Surrogate-model predictions

surrogate r2SCAN+rVV10 run on antifluorite Rh2P (110) deposited on orthorhombic GeSe (100) (remark: this method failed a lab check: work of separation) finished: W_sep = 1.2 J m-2
surrogate r2SCAN+rVV10 run on cubic Ca (110) deposited on monoclinic MoO2 (010) finished: W_sep = 2.6 J m-2
surrogate r2SCAN+rVV10 run on NiAl(110) on MoO3(100) (molybdite structure) (remark: this method failed a lab check: a work of adhesion's change between two substrates) finished: W_sep = 1.3 J m-2
surrogate r2SCAN+rVV10 run on tetragonal Cr5B3 (112) deposited on rhombohedral CdCN2 (11-20) (remark: this method failed a lab check: work of separation) finished: W_sep = 2.1 J m-2